Values estimated by a neural network for possibly hypothetical materials.

Crystal; Space group; Theory; C44 [GPa]
InPd2Sc2; #136; ML-r²SCAN; 43.1
Au4ZnZr5; #123; ML-r²SCAN; 61.1
Rh2MnV3; #125; ML-r²SCAN; 85.5
Pt2Ac3Zn3; Pmmm; ML-r²SCAN; 21.8
Al4IrPd; #12; ML-r²SCAN; 113.4
Ga3La10Sb3; #189; ML-r2SCAN+rVV10; 25.2
Cu2Pt2Ti; #12; ML-r²SCAN; 93.0
Co2Ca2GeC; #71; ML-r²SCAN; 23.3
BaSr3ScSiC9; P1; ML-r²SCAN; 22.1
Zn2Pd2Ca3P4; #164; ML-r²SCAN; 36.4
YGa7Se20; Cm; ML-r²SCAN; 13.0
Pd2BaGeP; #139; ML-r²SCAN; 47.5